Estimated by a model fitted to DFT

compound  theory  remark  result
TaNi2(001) deposited on Sr4P2O(110)  estimated r2SCAN+rVV10  this method failed a lab check: work of separation  separation work 1.5 J/m2
P63/mmc K3Bi(10-11) on Pnma Ca2Si(001)  estimated r2SCAN+rVV10  -  separation work 0.6 J/m2
YbIn(100) deposited on CaF2(110)  estimated r2SCAN+rVV10  this method failed a lab check: work of separation  separation work 1 J/m2
Te(10-10) deposited on trigonal GeO2(10-11)  estimated r2SCAN+rVV10  -  separation work 0.6 J/m2
LaZn(111) deposited on BaAl2O4(0001)  estimated r2SCAN+rVV10  this method failed a lab check: work of separation  separation work 2.4 J/m2
P-421c Pd4Se(001) on Fm-3m Rb2SnCl6(100)  estimated r2SCAN+rVV10  this method failed a lab check: work of separation  separation work 0.5 J/m2
Ta2Ni(101) deposited on RbDyS2(10-14)  estimated r2SCAN+rVV10  this method failed a lab check: work of separation  separation work 1.9 J/m2
AuSn4(001) deposited on NiSb(10-11)  estimated r2SCAN+rVV10  -  separation work 1.7 J/m2
P21/m ZrTe3(001) on P63/mcm Zr5Al3C(10-11)  estimated r2SCAN+rVV10  -  separation work 1.9 J/m2
P2/c InNbO4(11-1) on P-421m BaS3(001)  estimated r2SCAN+rVV10  -  separation work 0.7 J/m2
NiSi2(111) deposited on NbIr3(100)  estimated r2SCAN+rVV10  -  separation work 4.6 J/m2
YSi(111) deposited on Cr3C2(001)  estimated r2SCAN+rVV10  -  separation work 3.3 J/m2
LaZn5(0001) deposited on SrHg(111)  estimated r2SCAN+rVV10  -  separation work 2 J/m2
RhSi(001)/Sr(111) interface  estimated r2SCAN+rVV10  this method has passed no lab check, and failed one on pairs that react  ideal work of separation (W_sep) 2 J/m2
I41/amd YSi2(101) on Fddd RuAl2(101)  estimated r2SCAN+rVV10  this method failed a lab check: work of separation  separation work 2.5 J/m2
NbIr(101) deposited on Hf2N2S(0001)  estimated r2SCAN+rVV10  this method failed a lab check: work of separation  separation work 2.5 J/m2
Ir3Si(001) deposited on Nb2AlC(0001)  estimated r2SCAN+rVV10  -  separation work 6.7 J/m2
PdCoO2(01-12) deposited on Ac2O3(01-11)  estimated r2SCAN+rVV10  this method failed a lab check: work of separation  separation work 1.7 J/m2
Nb3Se4(10-10) deposited on Fe(111)  estimated r2SCAN+rVV10  -  separation work 2.3 J/m2
Cmcm YGe3(010) on P63/mmc Hf(10-10)  estimated r2SCAN+rVV10  -  separation work 3.9 J/m2
Ti(0001) deposited on SiO2(101) (P41212)  estimated r2SCAN+rVV10  this method failed a lab check: work of separation  separation work 3.3 J/m2
Fm-3m Rh(100) on P21/c LaTaO4(001)  estimated r2SCAN+rVV10  this method failed a lab check: work of separation  separation work 1.1 J/m2
P63/mmc Pt2Si3(10-10) on C2/m HgCdO2(11-1)  estimated r2SCAN+rVV10  this method failed a lab check: work of separation  separation work 1.7 J/m2
P63/mcm Nb5N6(0001) on Pm-3m PrCd(111)  estimated r2SCAN+rVV10  -  separation work 3.2 J/m2